# Values estimated by a neural network

With an ML model of a learned potential, we obtain for a-Ga15Sb15Se54Te16 a ρ_mass of 5.08 g cm⁻³.
With an ML model of a learned potential, we obtain for a-Ga17Ge7S76 a ρ_mass of 2.55 g cm⁻³.
With an ML model of a learned potential, we obtain for a-Ta0.71Sc0.24Y0.05O2.21 a ρ_mass of 6.09 g cm⁻³.
Calculations on a-Si0.58Sr0.29Al0.13O1.645 with an ML model of a learned potential yield a ρ_mass of 3.03 g cm⁻³.
With an ML model of a learned potential, we obtain for a-Ga31S49Sb9Si11 a ρ_mass of 3.35 g cm⁻³.
Calculations on a-As34S10Si6Te50 with an ML model of a learned potential yield a ρ_mass of 4.87 g cm⁻³.
With an ML model of a learned potential, we obtain for a-Sc0.61Si0.36La0.03OxNy (N/(N+O) = 0.4) a ρ_mass of 3.65 g cm⁻³.
Calculations on amorphous Ge32Si21Te23Se24 with an ML model of a learned potential yield a ρ_mass of 4.34 g cm⁻³.
Calculations on a-Si0.75Mg0.25O1.75 with an ML model of a learned potential yield a ρ_mass of 2.34 g cm⁻³.
Calculations on a-Ga0.49Sr0.26Y0.25O1.37 with an ML model of a learned potential yield a ρ_mass of 4.48 g cm⁻³.
With an ML model of a learned potential, we obtain for a-Si0.66Y0.34OxNy (N/(N+O) = 0.09) a ρ_mass of 3.37 g cm⁻³.
Calculations on a-Ge25S66Sb9 with an ML model of a learned potential yield a ρ_mass of 2.78 g cm⁻³.
With an ML model of a learned potential, we obtain for a-Si0.61Ta0.39OxNy (N/(N+O) = 0.27) a ρ_mass of 4.57 g cm⁻³.
Calculations on a-Ge0.6Al0.4O1.8 with an ML model of a learned potential yield a ρ_mass of 3.26 g cm⁻³.
Calculations on a-Ge0.58Al0.42OxNy (N/(N+O) = 0.28) with an ML model of a learned potential yield a ρ_mass of 3.60 g cm⁻³.
With an ML model of a learned potential, we obtain for amorphous Si86Mg10Ti4 oxide a ρ_mass of 2.22 g cm⁻³.
With an ML model of a learned potential, we obtain for a-Ge19S57Sb24 a ρ_mass of 3.63 g cm⁻³.
Calculations on amorphous Ta54Si25Y11Ti10 oxynitride with 31% N with an ML model of a learned potential yield a ρ_mass of 5.97 g cm⁻³.
Calculations on a-As29Ge22S49 with an ML model of a learned potential yield a ρ_mass of 3.21 g cm⁻³.
With an ML model of a learned potential, we obtain for a-Y0.43Al0.42Si0.15O1.575 a ρ_mass of 3.92 g cm⁻³.
Calculations on a-Sb16Se24Si6Te54 with an ML model of a learned potential yield a ρ_mass of 5.30 g cm⁻³.
With an ML model of a learned potential, we obtain for a-Si0.49Ta0.26Y0.25O2.005 a ρ_mass of 4.43 g cm⁻³.
Calculations on a-Se0.6Si0.3As0.1 with an ML model of a learned potential yield a ρ_mass of 3.19 g cm⁻³.
Calculations on a-As16Sb17Te67 with an ML model of a learned potential yield a ρ_mass of 5.85 g cm⁻³.